Estimates for ideal, clean interfaces

1. tetragonal NbRu(110)/cubic RuAl(110): ML-estimated r2SCAN+rVV10 work of separation 5.42 J/m²
2. Pm-3m Ni3Ge(100) on Fm-3m NaF(100): ML-estimated r2SCAN+rVV10 (remark: this method failed a lab check: work of separation) work of separation 0.52 J/m²
3. P4/mmm MnPd(101) on Fd-3m SrPd2(111): ML-estimated r2SCAN+rVV10 work of separation 2.26 J/m²
4. TaN(10-10) (P-6m2)/tetragonal InGaP2(100) [zincblende (110)]: ML-estimated r2SCAN+rVV10 (remark: this method failed a lab check: work of separation) work of separation 0.61 J/m²